Surrogate-model predictions:

Compound, Space group, System, Method, Remark, Result
"In0.5625Al0.4375Sb–AlAs0.4375P0.5625 heterointerface, coherently strained to (001)-oriented GaSb", -, -, ML-HSE06 + spin-orbit coupling, this method failed a lab check, E_v(first layer) - E_v(second layer) 0.9 eV
Co9Ni2Be26, "P-3m1, No. 164", (0001) surface, an ML model of the study of adsorption in HSE06 (starting from r²SCAN+rVV10's structures), -, oxygen adsorption energy calculated with the HSE06 hybrid functional -1.4 eV